Estimates, from a fitted model

Each compound, then its ML-estimated Young's modulus [GPa]
Ti₀.₆Tm₀.₄Mn₂ 176
AgLi₃Se₂ 52
CsAg₃O₂ 22.2
CoFe₂ 211
Cu₃SbI₃ 33.3
Mg8Ti2C9N 171
Ta₁.₆₅Ti₁.₃₅AlC₂ 336
Ti0.93In0.07 [P63/mmc] 122
PtTa 321
Er₂Si₄C 159
B₂Rh 302
Ti₀.₇Hf₀.₃C₀.₉₁ 439
Rh₄MgCe₄La 55
W0.3Nb0.7Si2.06 376
Hf₃Zr₂F₂N₃ 279
Nb0.7Co2.3 249
Ta0.2Fe0.8 246
La₂Co₉Al 107
RhVSb 131
SnHfBa₂Ge₂O₁₀ 121
Ta₀.₀₃V₀.₉₇C [Fm3̄m, cubic] 456
Hf₀.₁₇Zr₀.₈₃ 105
Hf0.96Zr0.04N1.2 351
Al₂Sm₂BaO₇ 239
Ga₂CuS₄ 71
Tb0.03Pr0.97CrO4 114
Ti3V2Zn36Au4 125
Zr0.9Ti0.1S3 64
Ti0.54Ta0.22V0.228Zr0.012C [Fm-3m] 480
InSbMo₂P₄ 166
Be₆CN₅ 270
VNaRb₂O₄ 41.5